According to ML-r2SCAN+rVV10 with HSE06 band edges, an I4/mcm dihafnium silicide (001) contact on Amm2 barium titanate (100) (remark: this method failed a lab check) has an electron barrier of 0.27 eV.
According to ML-r2SCAN+rVV10 with HSE06 band edges, Fm-3m ZrN(100) on Ia-3 Pr2O3(110) (remark: this method failed a lab check; 4f levels left out) has an electron barrier of 0.71 eV.
At the ML-r2SCAN+rVV10 with HSE06 band edges level, a Pm-3m ScPt3(100) contact on Cmc21 Gd3GaO6(110) (remark: this method failed a lab check; 4f levels left out) shows an electron barrier of 2.07 eV.
At the ML-r2SCAN+rVV10 with HSE06 band edges level, Imm2 Cu2SnTe3(010) on P4/nmm NdOBr(001) (remark: this method failed a lab check; 4f levels left out) shows an electron barrier of 2.44 eV.
At the ML-r2SCAN+rVV10 with HSE06 band edges level, a P4/mmm CuAu(001) contact on Fm-3m magnesium oxide (100) (remark: this method failed a lab check) shows an electron barrier of 2.82 eV.
At the ML-r2SCAN+rVV10 with HSE06 band edges level, an I4/mmm molybdenum disilicide (110) contact on Fm-3m hafnium oxide (111), coincidence cell 3 (remark: this method failed a lab check) shows an electron barrier of 1.68 eV.
According to ML-r2SCAN+rVV10 with HSE06 band edges, a Cmcm zirconium digermanide (010) contact on Imma magnesium heptaboride (001) (remark: this method failed a lab check) has an electron barrier of 0.74 eV.
According to ML-r2SCAN+rVV10 with HSE06 band edges, an Im-3m lithium(110) contact on Pbam lead zirconate (001) (remark: this method failed a lab check) has an electron barrier of -0.01 eV.
At the ML-r2SCAN+rVV10 with HSE06 band edges level, an I4/mmm molybdenum disilicide (110) contact on I41/amd BaCu2O2(100) (remark: this method failed a lab check) shows an electron barrier of 0.95 eV.
According to ML-r2SCAN+rVV10 with HSE06 band edges, a Fd-3m YRh2(100) contact on I-42d silver aluminum telluride (110) (remark: this method failed a lab check) has an electron barrier of 1.04 eV.
At the ML-r2SCAN+rVV10 with HSE06 band edges level, a P4/mmm PdHg(101) contact on Pnma germanium selenide (100) (remark: this method failed a lab check) shows an electron barrier of 0.70 eV.
At the ML-r2SCAN+rVV10 with HSE06 band edges level, a P63/mmc carbon(0001) contact on F-43m gallium nitride (110) (remark: this method failed a lab check) shows an electron barrier of 1.17 eV.
According to ML-r2SCAN+rVV10 with HSE06 band edges, a Fm-3m silver(110) contact on Fm-3m barium telluride (100) (remark: this method failed a lab check) has an electron barrier of 0.47 eV.
According to ML-r2SCAN+rVV10 with HSE06 band edges, Im-3m V(110) on R-3m AgScO2(0001) (remark: this method failed a lab check) has an electron barrier of 1.80 eV.
According to ML-r2SCAN+rVV10 with HSE06 band edges, Pnma ZrPtGe(001) on I4/mcm BaTe2(100) (remark: this method failed a lab check) has an electron barrier of 0.86 eV.
At the ML-r2SCAN+rVV10 with HSE06 band edges level, Im-3m Cr(110) on P21/c As2Se3(010) (remark: this method failed a lab check) shows an electron barrier of 1.25 eV.
At the ML-r2SCAN+rVV10 with HSE06 band edges level, C2/m CoGe(110) on Ibam Ba2ZnAs2(010) (remark: this method failed a lab check) shows an electron barrier of 0.39 eV.
According to ML-r2SCAN+rVV10 with HSE06 band edges, a Pm-3m SrTl(111) contact on F-43m beryllium sulfide (110) (remark: this method failed a lab check) has an electron barrier of 1.06 eV.
According to ML-r2SCAN+rVV10 with HSE06 band edges, a P6/mmm zirconium diboride (10-11) contact on P4/nmm AgLaOS(102) (remark: this method failed a lab check) has an electron barrier of 0.64 eV.
According to ML-r2SCAN+rVV10 with HSE06 band edges, an Im-3m molybdenum(110) contact on Fddd silver selenate (011) (remark: this method failed a lab check) has an electron barrier of 0.07 eV.
According to ML-r2SCAN+rVV10 with HSE06 band edges, a Fd-3m LiGa(110) contact on F-43m aluminum phosphide (110) (remark: this method failed a lab check) has an electron barrier of 0.49 eV.
At the ML-r2SCAN+rVV10 with HSE06 band edges level, a P6/mmm zirconium diboride (10-11) contact on P-62m calcium monophosphide (10-10) (remark: this method failed a lab check) shows an electron barrier of 0.28 eV.
At the ML-r2SCAN+rVV10 with HSE06 band edges level, a Pm-3m YZn(111) contact on P21/c hafnium oxide (10-1), coincidence cell 2 (remark: this method failed a lab check) shows an electron barrier of 1.09 eV.
At the ML-r2SCAN+rVV10 with HSE06 band edges level, Immm Ti3B4(001) on I-42m Cu2CdGeTe4(001) (remark: this method failed a lab check) shows an electron barrier of 0.19 eV.